Compound, Symmetry, Method, Remark, Maximum zone-center phonon frequency (no LO-TO splitting) [1/cm]
Pt2W2O5Br2, No. 4, ML-r2SCAN, without LO-TO splitting, 910
RaFeF6, No. 12, ML-r²SCAN+U, without LO-TO splitting, 611
BiRuO4, No. 7, ML-r2SCAN, without LO-TO splitting, 723
Ca2HfO4, Pmc21, ML-HSE06, without LO-TO splitting, 721